Estimated by a model fitted to DFT

[ML-estimated HSE06] monoclinic HfO2, substitutional Br on the O site as a nearest neighbour of the F-on-O substitution: binding energy of the -2 complex = 0.89 eV